# Output of a DFT surrogate for materials that may not exist

ML-r2SCAN+rVV10 with HSE06 band edges run on Fe(110) on Y2SiO5(−111) (X2 oxyorthosilicate structure) finished: electron barrier = 2.7 eV
ML-r2SCAN+rVV10 with HSE06 band edges run on CuPd (110) on orthorhombic perovskite-type lanthanum scandate (100) finished: electron barrier = 2.9 eV
ML-r2SCAN+rVV10 with HSE06 band edges run on yttrium (0001) on rhombohedral perovskite-type lanthanum aluminate (10−10) finished: electron barrier = 1.0 eV
ML-r2SCAN+rVV10 with HSE06 band edges run on aluminum (001) on rock salt-type potassium chloride (110) finished: electron barrier = 2.6 eV
ML-r2SCAN+rVV10 with HSE06 band edges run on Ta(110) on AlN(10−10) (wurtzite structure) finished: electron barrier = 2.6 eV
ML-r2SCAN+rVV10 with HSE06 band edges run on Ni(111) on CaTiO3(100) (orthorhombic perovskite structure) finished: electron barrier = 0.2 eV
ML-r2SCAN+rVV10 with HSE06 band edges run on CuZn (110) on germanium dioxide (100) (rutile type) finished: electron barrier = -0.2 eV
ML-r2SCAN+rVV10 with HSE06 band edges run on hafnium (0001) on rock salt-type barium oxide (110) finished: electron barrier = -0.1 eV
ML-r2SCAN+rVV10 with HSE06 band edges run on titanium nitride (001) on rock salt-type potassium chloride (001) finished: electron barrier = 1.7 eV
ML-r2SCAN+rVV10 with HSE06 band edges run on Cu(001) on SrMoO4(112) (scheelite structure) finished: electron barrier = 0.9 eV
ML-r2SCAN+rVV10 with HSE06 band edges run on thallium (0001) on rock salt-type sodium chloride (001) finished: electron barrier = 2.5 eV
ML-r2SCAN+rVV10 with HSE06 band edges run on AgMg(110) on Zr-ended CaZrO3(010) (orthorhombic perovskite structure) finished: electron barrier = 1.6 eV